Estimates, from a fitted model

For each compound: ML-estimated thermal conductivity [W/(m K)]; ML-estimated heat of formation [eV/atom]
Cd0.55Sr0.45F2, 1.93, -3.2
orthorhombic Na$_{2}$PH$_{11}$S$_{8}$ [Pmn2$_{1}$], 1.27, -0.40
BaZnBe2(FeO3)2F2, 3.53, -2.6
Ru$_{65}$Y$_{23}$Ni$_{12}$, 13.0, -0.22
Li$_{2}$S$_{0.4}$Se$_{0.6}$, 6.5, -1.5
Tl$_{3}$SbSe$_{3}$, 0.318, -0.35
Ca$_{4.91}$Nd$_{0.09}$P$_{3}$O$_{12}$F, 2.04, -3.4
Na$_{2}$Mg$_{3}$SnAs$_{4}$, 2.14, -0.59